The numbers that follow are not calculations or measurements: all are machine-learned estimates of what the specified method would give. Some random noise has been added.

Modelling substitutional arsenic on the oxygen site neighboring a nickel interstitial defect (As_O–Ni_i) in wurtzite BeO with surrogate HSE06, one finds that the Eb for neutral pair from neutral constituents (energy cost of separating the pair) is about 6.5 eV.
Surrogate HSE06 binding energy (positive if they attract) (between neutral defects) for Ca on Ge's site next to P on Ge's site in zinc-blende SiGe (F-43m, an ordered alloy): 1.3 eV.
Applied to Al at a site normally held by Si at the interface of BaGe on Si(111) (remark: an idealized interface), surrogate r2SCAN gives the segregation energy (minimum dopant energy over interface sites minus its energy within the semiconductor) as -1.73 eV.
If you need the relaxed work of adhesion for the Hf(0001)/Hf-ended HfB2(0001) (aluminium diboride structure) stack with a sheet density of 1.0e15 Al atoms per cm² between the layers (remark: this method has passed no lab check, and failed one on pairs that react), surrogate r2SCAN+rVV10 gives 3.9 J m⁻².
If surrogate r2SCAN+rVV10 is used for the V(110)/TeO2(101) (paratellurite structure) interface after the addition of Cl at 1/2 monolayer coverage (remark: this method failed a lab check: a work of adhesion's change between two substrates), the resulting work of separation (relaxed separated slabs minus the joined interface, per unit area, with the impurity on its preferred side) is 1.87 J m⁻².
Result for the Se4V complex in Ge with a single Nb interstitial attached, surrogate HSE06 level, trap binding energy (last interstitial only, all species neutral, positive if trapped): 1.84 eV.
The overall cluster binding energy (all species neutral, positive when more stable than the fully separated parts) that surrogate HSE06 assigns to a vacancy decorated with one S and two Te on adjacent substitutional sites in diamond cubic Si (Fd$\bar{3}$m) is about 8.49 eV.
Surrogate r2SCAN puts the dopant segregation energy for the N interstitial sitting between the AlLaO3 film and the Ge(001) surface (remark: an idealized interface; a learned potential made the glass) at -2.21 eV.
If surrogate HSE06 is used for the V_La-Hf_La complex in hexagonal La2O3 (P-3m1), the resulting binding energy (positive means attraction) for neutral pair from neutral constituents is 3.5 eV.
System: a vacancy on the P sublattice next to an interstitial Ni atom in zinc-blende GaP; functional: surrogate HSE06; association energy (isolated defects minus complex) for neutral defects: 2.5 eV.
In the surrogate HSE06 description of Au substituting for Si next to an interstitial Ta atom in zinc-blende SiGe (F-43m, compositionally ordered alloy), the E_b for neutral defects (isolated defects minus complex) is 1.74 eV.
When CoAl(110) on Hf-ended HfB2(0001) (aluminium diboride structure) with 9.4e14 atoms/cm² of N between them (remark: this method has passed no lab check, and failed one on pairs that react) is treated with surrogate r2SCAN+rVV10, the relaxed work of separation (impurity left on the energetically preferred surface) is 2.8 J m⁻².
For the work of separation of Cu(001) on Ta3N5(110) (pseudobrookite structure) with B at a coverage of 0.82 ML where the two meet (remark: this method failed its lab check), surrogate r2SCAN+rVV10 yields 1.76 J m⁻².
